Machine-learning estimates, not calculations

Cmcm AgCuS(010) on P4/nmm BaHfN2(001) by ML-r2SCAN+rVV10 → work of interfacial separation 0.65 J m⁻²
I4/mmm WSi2(001) on P4/mmm FePd(001) by ML-r2SCAN+rVV10 → work of interfacial separation 4.43 J m⁻²
Sb(0001)/Li2O(110) by ML-r2SCAN+rVV10 (remark: this method failed a lab check: a work of adhesion's change between two substrates) → work of separation (WoS) 0.29 J m⁻²
orthorhombic RuB2(110) on top of cubic Yb(100) by ML-r2SCAN+rVV10 → work of interfacial separation 2.85 J m⁻²